Estimated by a model fitted to DFT

At the estimated r²SCAN+rVV10 level, Fm-3m Au(110) on Cmcm HfGe2(010) shows a work of separation (WoS) of 2.5 J/m^2. According to estimated r²SCAN+rVV10, Na (110) grown on B (112̄0) (remark: this method failed a lab check: work of separation) has a work of separation (WoS) of 1.5 J/m^2. At the estimated r²SCAN+rVV10 level, P-3m1 ZrTe2(0001) on Immm Li2PdO2(001) (remark: this method failed a lab check: work of separation) shows a work of separation (WoS) of 0.3 J/m^2. At the estimated r²SCAN+rVV10 level, FePd (101) grown on ZrTe₃ (101̄) shows a work of separation (WoS) of 1.6 J/m^2. According to estimated r²SCAN+rVV10, ErMg (110) grown on AgGaTe₂ (110) (remark: this method failed a lab check: work of separation) has a work of separation (WoS) of 1.9 J/m^2. At the estimated r²SCAN+rVV10 level, V (110) grown on Mo₃B₂ (100) shows a work of separation (WoS) of 5.4 J/m^2. At the estimated r²SCAN+rVV10 level, PtSn (101̄0) grown on TiRu (111) shows a work of separation (WoS) of 3.1 J/m^2. According to estimated r²SCAN+rVV10, MnAs (101̄0) grown on NbAs (103) has a work of separation (WoS) of 1.3 J/m^2. According to estimated r²SCAN+rVV10, P63/mmc Ta4AlC3(0001) on Fm-3m SrS(100) (remark: this method failed a lab check: work of separation) has a work of separation (WoS) of 1.1 J/m^2. According to estimated r²SCAN+rVV10, Pm-3m HoTl(110) on I4/mmm Ba4Sb2O(101) (remark: this method failed a lab check: work of separation) has a work of separation (WoS) of 1 J/m^2. At the estimated r²SCAN+rVV10 level, Tc (0001) grown on BaNiF₆ (101̄0) (remark: this method failed a lab check: work of separation) shows a work of separation (WoS) of 2 J/m^2. According to estimated r²SCAN+rVV10, Ni₂Si (001) grown on Mo₃Ge (100) has a work of separation (WoS) of 4.6 J/m^2.